Estimated by a model fitted to DFT

surrogate r2SCAN+rVV10 predicts that Tc (10-10) [P6_3/mmc] on a CaMg2Sb2 (10-11) [P-3m1] substrate (remark: this method failed a lab check: work of separation) has a work of separation per unit area of 1.7 J/m^2.
surrogate r2SCAN+rVV10 predicts that NaCl (100) [Fm-3m] on a NdB3O6 (10-1) [C2/c] substrate has a work of separation per unit area of 0.4 J/m^2.
surrogate r2SCAN+rVV10 predicts that Pm-3m LaCd(100) on P21/c Pt5Se4(001) has a work of separation per unit area of 3 J/m^2.
surrogate r2SCAN+rVV10 predicts that AlAs (110) [F-43m] on a SrCN2 (01-12) [R-3m] substrate has a work of separation per unit area of 1.3 J/m^2.
surrogate r2SCAN+rVV10 gives YPt2 (111) [Fd-3m] on a SrIn2P2 (0001) [P6_3/mmc] substrate (remark: this method failed a lab check: work of separation) a work of separation per unit area of 2.5 J/m^2.
surrogate r2SCAN+rVV10 predicts that I-4 Zr3Te(110) on Im-3m Ta(110) has a work of separation per unit area of 4 J/m^2.
surrogate r2SCAN+rVV10 predicts that Ca3WO6 (010) [P2_1/c] on a CuBr (110) [F-43m] substrate has a work of separation per unit area of 0.9 J/m^2.
surrogate r2SCAN+rVV10 predicts that C2/m TaAs2(20-1) on P42/mnm IrO2(100) has a work of separation per unit area of 2.5 J/m^2.
surrogate r2SCAN+rVV10 gives YPo (100) [Fm-3m] on a ScPt (110) [Pm-3m] substrate a work of separation per unit area of 1.3 J/m^2.
surrogate r2SCAN+rVV10 predicts that InTe (111) [Fm-3m] on a RbSmO2 (10-14) [R-3m] substrate (remark: this method failed a lab check: work of separation) has a work of separation per unit area of 0.7 J/m^2.
surrogate r2SCAN+rVV10 gives Nb3S4 (10-10) [P6_3/m] on a Ca (111) [Fm-3m] substrate a work of separation per unit area of 1.9 J/m^2.
surrogate r2SCAN+rVV10 predicts that Ta2Ni (110) [I4/mcm] on an YNi2 (111) [Fd-3m] substrate has a work of separation per unit area of 4.3 J/m^2.
surrogate r2SCAN+rVV10 predicts that P4/mmm CuAu(101) on Cmcm ZrSi2(010) has a work of separation per unit area of 2.9 J/m^2.
surrogate r2SCAN+rVV10 gives YGe (010) [Cmcm] on an AgBr (110) [Fm-3m] substrate (remark: this method failed a lab check: work of separation) a work of separation per unit area of 1.4 J/m^2.
surrogate r2SCAN+rVV10 predicts that MgRh2O4 (100) [Fd-3m] on a Ba2ZnN2 (001) [I4/mmm] substrate has a work of separation per unit area of 2.9 J/m^2.
surrogate r2SCAN+rVV10 predicts that NbRh3 (100) [Pm-3m] on an AlInP2 (001) [P-4m2] [zincblende (100)] substrate (remark: this method failed a lab check: work of separation) has a work of separation per unit area of 3.1 J/m^2.
surrogate r2SCAN+rVV10 gives ScB2 (10-11) [P6/mmm] on an Ag2SiO3 (011) [P2_12_12_1] substrate (remark: this method failed a lab check: work of separation) a work of separation per unit area of 2.2 J/m^2.
surrogate r2SCAN+rVV10 predicts that P-3m1 PtSe2(0001) on F-43m GaP(111)B (remark: this method failed a lab check: work of separation) has a work of separation per unit area of 0.5 J/m^2.
surrogate r2SCAN+rVV10 gives Pt(111) on TaN(001) (rock salt structure) (remark: this method has passed no lab check, and failed one on pairs that react) an interface separation energy of 4.3 J/m^2.
surrogate r2SCAN+rVV10 predicts that Na (110) [Im-3m] on an Ag (111) [Fm-3m] substrate has a work of separation per unit area of 1.2 J/m^2.
surrogate r2SCAN+rVV10 gives MnAs (10-10) [P6_3/mmc] on a Cr5B3 (101) [I4/mcm] substrate a work of separation per unit area of 3.4 J/m^2.
surrogate r2SCAN+rVV10 predicts that Ru2B3 (10-10) [P6_3/mmc] on a LaRh (010) [Cmcm] substrate has a work of separation per unit area of 3 J/m^2.
surrogate r2SCAN+rVV10 gives CuGaO2 (01-12) [R-3m] on a SrZn2As2 (10-11) [P-3m1] substrate a work of separation per unit area of 0.6 J/m^2.
surrogate r2SCAN+rVV10 predicts that Cu3Al (021) [Pmmn] on a Sn (110) [I4_1/amd] substrate has a work of separation per unit area of 1.8 J/m^2.
surrogate r2SCAN+rVV10 predicts that a Pt (111)/anti-CdI2-structured Nb2C (01−12) stack (remark: this method has passed no lab check, and failed one on pairs that react) has an interface separation energy of 4.7 J/m^2.
surrogate r2SCAN+rVV10 gives K (110) [Im-3m] on a NbAs (001) [I4_1md] substrate a work of separation per unit area of 0.9 J/m^2.
surrogate r2SCAN+rVV10 predicts that Cs (100) [Im-3m] on a CoGa (110) [Pm-3m] substrate has a work of separation per unit area of 0.8 J/m^2.
surrogate r2SCAN+rVV10 predicts that YbPd (110) [Pm-3m] on an AlF3 (10-14) [R-3c] substrate (remark: this method failed a lab check: work of separation) has a work of separation per unit area of 1.5 J/m^2.
surrogate r2SCAN+rVV10 predicts that an AgMg (110)/X1 oxyorthosilicate-structured La2SiO5 (−101) stack (remark: this method failed a lab check: a work of adhesion's change between two substrates) has an interface separation energy of 0.9 J/m^2.
surrogate r2SCAN+rVV10 gives Pm-3m MgAu(100) on Pmmn RuB2(001) a work of separation per unit area of 2.7 J/m^2.
surrogate r2SCAN+rVV10 predicts that Pm-3m VIr3(110) on I-42d ZnSiAs2(100) (remark: this method failed a lab check: work of separation) has a work of separation per unit area of 3.1 J/m^2.
surrogate r2SCAN+rVV10 predicts that HfGe2 (021) [Cmcm] on a Ga2Se3 (010) [Cc] substrate (remark: this method failed a lab check: work of separation) has a work of separation per unit area of 0.7 J/m^2.